Estimates, from a fitted model

Columns: ML-estimated fundamental band gap [eV]; ML-estimated compression modulus [GPa]; ML-estimated point of fusion [kelvin]; ML-estimated optical dielectric constant
NdPSe₄ = 2.01, 35.4, 1200, 6.6
LiTcO4 = 3.22, 28.4, 720, 3.86
Tl₁.₉Cs₀.₁Se = 0.61, 18.4, 770, 11.8
MnTaCa₂O₆ = 1.54, 160, 2200, 4.67
YAsS₃ = 2.02, 41.3, 1100, 7.0
cubic ErSr₂SbS₆ (Fm3̄m) = 1.71, 56, 1400, 6.5
NdMg₂H₇Pd = 1.12, 64, 1100, 6.6
LaCr₀.₉Mg₀.₁O₃ = 3.06, 183, 2600, 5.0